Estimated by a model fitted to DFT

{"formula": "wurtzite GaN", "sg": "P63mc", "case": "Li on Ga's site next to interstitial K", "xc": "ML-DFT-HSE06", "binding energy E_b (positive if bound) for Li_{Ga}^{-} + K_{i}^{+} → (Li_{Ga}-K_{i})^{0} [eV]": 1.21}
{"formula": "polar orthorhombic HfO2", "sg": "Pca21", "case": "Y–Li complex (Y_{Hf}–Li_{Hf})", "xc": "surrogate DFT-HSE06", "binding energy E_b (positive if bound) for neutral defects [eV]": 1.1}